Estimates for ideal, clean interfaces

* Sc2C (0001) (P-3m1)/TiIr3 (100) (Pm-3m) interface: ML-estimated r²SCAN+rVV10 W_sep 4.55 J/m2
* Rh (111) coating on YVO4 (100): ML-estimated r²SCAN+rVV10 (remark: this method failed a lab check: a work of adhesion's change between two substrates) W_sep 1.11 J/m2